ScFr3S3 (C2/m, monoclinic)
functional: ML-r2SCAN+rVV10 shifted to the HSE06 gap
threshold energy for direct absorption of 10 per micrometer: 4.1 eV

SrB2O4 (R-3m)
functional: ML-HSE06
refr. index: 1.58

Pd4TlSe8 (F-43m, cubic)
functional: ML-r²SCAN
Re εr at 633 nm wavelength: 6

Ba8CuO2 (C2/m)
functional: ML-r2SCAN+rVV10
Debye characteristic temperature: 109 K